Values estimated by a neural network (not first-principles results):

Compound  Space group  System  Method  Remark  Result
Y2Sc4Zn12Pd  R3m  -  ML-r²SCAN  -  elastic stiffness C44 50.0 GPa
Ca2Cu3Zn4  Fmmm  -  ML-r²SCAN  -  imaginary part of the interband dielectric function at 5 eV 4.61
MgCo3B  Pm-3m  -  ML-r²SCAN  -  energy of the lowest non-ferromagnetic order relative to the ferromagnetic state 1 meV per magnetic atom
Sc4AuSnN  P-1  -  ML-r²SCAN  -  reflectivity for light of wavelength 450 nm 43.6 %
WSi2 on top of Ge (111)  -  -  ML-r²SCAN with HSE06 band edges  this method failed a lab check  E_F − E_v at the interface 0.00 eV
RuO2 (100) covered by MgPdF6 (01-12)  -  -  ML-r²SCAN+rVV10  -  minimum distance across the interface d_min 1.96 Å
YPdGa5  C2/c  -  ML-r²SCAN  -  average speed of sound 2.58 km s⁻¹
mullite-type Bi2Fe2Al2O9  -  -  ML-r²SCAN+U shifted to the HSE06 gap  -  photon energy hν at the 1 per micron onset of direct absorption 3.66 eV
ScTiTaO6  P42nm  -  ML-r²SCAN  -  frequency ω of the strongest infrared-active mode 192 cm⁻¹
Hf5Ta5GaNi4AgPt4  R-3m  -  ML-r²SCAN  -  elastic stiffness C33 304 GPa
Ti3Co4Ge  P4/mmm  -  ML-r²SCAN  probably metallic, and in good metals electrons carry most of the heat  κ_ph,min 1.39 W m-1 K-1
CaMgNiH4  P213  -  ML-r²SCAN  -  Ranganathan–Ostoja-Starzewski anisotropy index 0.072
Ti2Co9Ge  P4/mmm  -  ML-r²SCAN  -  imaginary dielectric function ε_2(633 nm) 33.0
PrY3P23  P-3  -  ML-r²SCAN  -  bulk modulus 59 GPa
Be5Zn3SiHg6S16  P-1  V(Zn), growth conditions giving the lowest defect formation energy  ML-r²SCAN with HSE06 band edges  further charges may be stable  defect formation energy at the valence band maximum (q = +1) 1.11 eV
strontium digermanide (SrGe2)  P4332  -  ML-r²SCAN  -  F_vib including zero-point energy at 298 K -43 meV per atom